## Sc2Ti6Ga3Ag2Sn9 (space group R3m)
ML-r2SCAN results
33 component of the elastic stiffness tensor in Voigt notation: 162 GPa

## MgZrUO6 (space group P-31c)
ML-r2SCAN results
33 component of the elastic stiffness tensor in Voigt notation: 167 GPa

## Ba3Ga2Cu2Sn3Ge5 (space group R3)
ML-r2SCAN results
33 component of the elastic stiffness tensor in Voigt notation: 88 GPa

## La2Ni4GaAs3 (space group P-4m2)
ML-r2SCAN results
33 component of the elastic stiffness tensor in Voigt notation: 183 GPa

## VMoRh4 (space group Pmmm)
ML-r2SCAN results
33 component of the elastic stiffness tensor in Voigt notation: 477 GPa

## La7Pt5 (space group C2/m)
ML-r2SCAN results
33 component of the elastic stiffness tensor in Voigt notation: 77 GPa

## Sr3Y2TeO9 (space group P63mc)
ML-r2SCAN results
33 component of the elastic stiffness tensor in Voigt notation: 185 GPa

## BaWSO5F2 (space group P21/c)
ML-r2SCAN results
33 component of the elastic stiffness tensor in Voigt notation: 79 GPa